* Al0.43Ta0.33Si0.24O1.95 glass: ML-r2SCAN (remark: a learned potential made the glass) formation energy per atom (ΔEf) -3.0 eV/atom
* Si0.05Sb0.22Te0.69S0.04 glass: ML-r2SCAN+D3 (remark: a learned potential made the glass) formation energy per atom (ΔEf) 0.0 eV/atom
* Ga0.19Ge0.41Te0.16S0.24 glass: ML-r2SCAN+D3 (remark: a learned potential made the glass) formation energy per atom (ΔEf) -0.2 eV/atom
* amorphous Ti79Si21 oxynitride with 29% N: ML-r2SCAN (remark: a learned potential made the glass) formation energy per atom (ΔEf) -2.3 eV/atom
* amorphous Sb28S48Se24: ML-r2SCAN+D3 (remark: a learned potential made the glass) formation energy per atom (ΔEf) -0.1 eV/atom
* amorphous Ga32S13Ge10Si25Se20: ML-r2SCAN+D3 (remark: a learned potential made the glass) formation energy per atom (ΔEf) -0.3 eV/atom
* Ge0.44As0.15Se0.41 glass: ML-r2SCAN+D3 (remark: a learned potential made the glass) formation energy per atom (ΔEf) -0.1 eV/atom
* amorphous Si65Y35 oxynitride with 24% N: ML-r2SCAN (remark: a learned potential made the glass) formation energy per atom (ΔEf) -2.7 eV/atom